# Predictions of a model fitted to DFT for possibly hypothetical materials (not simulated directly)

Task: estimate the ML-r2SCAN+rVV10 with HSE06 band edges result for rhombohedral AlF3(10-14) contacted by hexagonal Nb3Se4(11-20) (remark: this method failed a lab check).
Answer: electron barrier 3.2 eV

Q: What does ML-r2SCAN+rVV10 with HSE06 band edges give for cubic Rb2Te(111) contacted by bcc Nb(110) (remark: this method failed a lab check)?
A: The electron barrier is 0.0 eV.

Task: estimate the ML-r2SCAN+rVV10 with HSE06 band edges result for trigonal BaMg2Sb2(10-11) contacted by hexagonal TiN(10-10) (remark: this method failed a lab check).
Answer: electron barrier 1.1 eV

Task: estimate the ML-r2SCAN+rVV10 with HSE06 band edges result for tetragonal HfO2(001) contacted by fluorite-type PrH2(110) (remark: this method failed a lab check; 4f levels left out).
Answer: electron barrier 1.1 eV

Task: estimate the ML-r2SCAN+rVV10 with HSE06 band edges result for monoclinic As2S3(010) contacted by cubic Laves phase ZrW2(111) (remark: this method failed a lab check).
Answer: electron barrier 1.5 eV

Task: estimate the ML-r2SCAN+rVV10 with HSE06 band edges result for monoclinic As2Te3(201) contacted by tetragonal MoSi2(001) (remark: this method failed a lab check).
Answer: electron barrier 0.2 eV

Task: estimate the ML-r2SCAN+rVV10 with HSE06 band edges result for orthorhombic P2O5(100) contacted by fcc Cu(100) (remark: this method failed a lab check).
Answer: electron barrier 0.7 eV

Task: estimate the ML-r2SCAN+rVV10 with HSE06 band edges result for P63/mmc C(0001) on I4/mmm BaO2(001) (remark: this method failed a lab check).
Answer: electron barrier 2.6 eV

Q: What does ML-r2SCAN+rVV10 with HSE06 band edges give for half-Heusler NbFeSb(110) contacted by orthorhombic LaRh(111) (remark: this method failed a lab check)?
A: The electron barrier is 0.6 eV.

Task: estimate the ML-r2SCAN+rVV10 with HSE06 band edges result for Pm-3n V3Si(111) on P-43m Cu3NbSe4(100) (remark: this method failed a lab check).
Answer: electron barrier 0.9 eV

Task: estimate the ML-r2SCAN+rVV10 with HSE06 band edges result for Pm-3m VRh3(100) on Fm-3m GeTe(100) (remark: this method failed a lab check).
Answer: electron barrier 0.3 eV

Task: estimate the ML-r2SCAN+rVV10 with HSE06 band edges result for orthorhombic CaSc2O4(100) contacted by orthorhombic NiSi(111) (remark: this method failed a lab check).
Answer: electron barrier 2.0 eV

Task: estimate the ML-r2SCAN+rVV10 with HSE06 band edges result for orthorhombic YF3(010) contacted by cubic ScSb(100) (remark: this method failed a lab check).
Answer: electron barrier 3.0 eV

Task: estimate the ML-r2SCAN+rVV10 with HSE06 band edges result for orthorhombic NdRhO3(001) contacted by tetragonal TaP(001) (remark: this method failed a lab check; 4f levels left out).
Answer: electron barrier 1.0 eV

Task: estimate the ML-r2SCAN+rVV10 with HSE06 band edges result for cubic RbF(100) contacted by hexagonal Tm(10-10) (remark: this method failed a lab check; 4f levels left out).
Answer: electron barrier 0.4 eV

Task: estimate the ML-r2SCAN+rVV10 with HSE06 band edges result for fluorite-type HgF2(110) contacted by antiperovskite Ti3AlC(100), coincidence cell 3 (remark: this method failed a lab check).
Answer: electron barrier -0.2 eV

Q: What does ML-r2SCAN+rVV10 with HSE06 band edges give for hexagonal CaAgAs(10-10) contacted by tetragonal HfH2(101) (remark: this method failed a lab check)?
A: The electron barrier is 0.0 eV.

Task: estimate the ML-r2SCAN+rVV10 with HSE06 band edges result for Pmmn RuB2(001) on C2/c Nb2O5(100) (remark: this method failed a lab check).
Answer: electron barrier 0.5 eV

Task: estimate the ML-r2SCAN+rVV10 with HSE06 band edges result for hexagonal BaAgSb(0001) contacted by fcc Au(100) (remark: this method failed a lab check).
Answer: electron barrier 0.8 eV

Q: What does ML-r2SCAN+rVV10 with HSE06 band edges give for tetragonal Ga2AsP(100) [zincblende (110)] contacted by γ′-Cu3Al(100) (remark: this method failed a lab check)?
A: The electron barrier is 0.9 eV.

Q: What does ML-r2SCAN+rVV10 with HSE06 band edges give for thortveitite-type In2Si2O7(110) contacted by cubic Laves phase YPt2(110) (remark: this method failed a lab check)?
A: The electron barrier is 0.7 eV.

Task: estimate the ML-r2SCAN+rVV10 with HSE06 band edges result for monoclinic AlGa3N4(010) [wurtzite (11-20)] contacted by cubic AuZn(110) (remark: this method failed a lab check).
Answer: electron barrier 1.7 eV

Task: estimate the ML-r2SCAN+rVV10 with HSE06 band edges result for Fm-3m Au(110) on Pbcn CaNb2O6(100) (remark: this method failed a lab check).
Answer: electron barrier 3.0 eV

Task: estimate the ML-r2SCAN+rVV10 with HSE06 band edges result for thortveitite-type Lu2Si2O7(110) contacted by hexagonal YCu5(11-21) (remark: this method failed a lab check).
Answer: electron barrier 1.9 eV